Surrogate-model predictions

ML-HSE06 predicts that a complex of a vacant Ga site and the Sc_Ga substitutional defect at nearest-neighbour separation in zinc-blende GaAs (space group F-43m) has a binding energy (positive if they attract) (Sc_Ga(0) + v_Ga(-2) → Sc_Ga–v_Ga(-2)) of 0.16 eV.
surrogate HSE06 gives the P_Ga-Ta_Zn complex in InGaZnO4 (space group P2/m) (an ordered alloy) a complex binding energy for total charge +5 of -1.32 eV.
estimated HSE06 gives Ca on the Zr sublattice in the first coordination shell of one Mg atom in place of a host Zr atom in monoclinic ZrO2 (space group P21/c) a complex binding energy, Ca_Zr(-2) + Mg_Zr(-2) → Ca_Zr–Mg_Zr(-4) of -0.58 eV.
ML-predicted HSE06 predicts that the Ta_Hf-Ti_Hf complex in Hf0.5Zr0.5O2 in hafnia's polar orthorhombic form, with Hf and Zr in alternate (001) planes has a binding energy when E_F lies at the host's own trapped hole's level of -0.06 eV.
ML-HSE06 gives Mn at a site normally held by Al adjacent to O substituting for N in 2H-AlN a binding energy for all-neutral constituents of 4.12 eV.
ML-estimated HSE06 gives one H atom in an interstitial position adjacent to the Si-on-O substitution in hexagonal La2O3 a binding energy of the pair in charge state +3 of 0.88 eV.
estimated HSE06 predicts that a nearest-neighbor pair of a magnesium atom occupying a hafnium site and bromine at an oxygen site in monoclinic HfO2 has a pair binding energy (Br_O(+1) + Mg_Hf(0) → Br_O–Mg_Hf(+1)) of 1.97 eV.
estimated HSE06 predicts that N on O's site next to interstitial Be in tetragonal rutile SnO2 has a reaction energy gain for N_O(-1) + Be_i(+2) → N_O–Be_i(+1) of 1.84 eV.
estimated HSE06 predicts that N on C's site next to S on Si's site in 4H-SiC has a binding energy (positive if they attract) (Fermi level at the conduction band's bottom) of 1.7 eV.
ML-HSE06 predicts that a nearest-neighbor pair of tellurium substituting for oxygen and substitutional niobium on the titanium sublattice in anatase TiO2 has a binding energy for Nb_Ti(+1) + Te_O(+6) + h⁺ → Nb_Ti–Te_O(+8) of -0.55 eV.
ML-predicted HSE06 predicts that the Li_Al-Zn_Al pair in θ-Al2O3 has a binding energy when E_F lies at the valence band's top of 0.01 eV.
ML-predicted HSE06 gives the Nb_Si-P_Si complex in β-Si3N4 a fixed-charge binding energy (q = -4) of 0.21 eV.
surrogate HSE06 predicts that arsenic replacing a silicon atom next to a Li_i interstitial in Si-I has a binding energy when E_F lies at the conduction band's bottom of 0.04 eV.
ML-predicted HSE06 predicts that As at a site normally held by O in the first coordination shell of C at a site normally held by Al in rhombohedral LaAlO3 (space group R-3c) has a binding energy of the 0 complex of 2.16 eV.
ML-HSE06 gives a Mo vacancy next to a Co_i interstitial in bulk 2H-MoS2 a fixed-charge binding energy for v_Mo(-3) + Co_i(0) → v_Mo–Co_i(-3) of 2 eV.
estimated HSE06 gives the Ca_Si substitutional defect in the first coordination shell of the Na-on-Si substitution in orthorhombic Si2N2O a charge-conserving binding energy for Ca_Si(0) + Na_Si(0) → Ca_Si–Na_Si(0) of 2.28 eV.